crystal, symmetry, system, functional, remark, formation energy with the Fermi level at midgap [eV]
Y2PbO5, C2/c, "Cl on O's site, in the growth that favours it most", ML-r²SCAN with HSE06 band edges, further charges may be stable, 1.30
Li₂In₂SeS₃, C2, "Se on the S site, in the growth that favours it most", ML-r²SCAN+rVV10 with HSE06 band edges, further charges may be stable, 0.02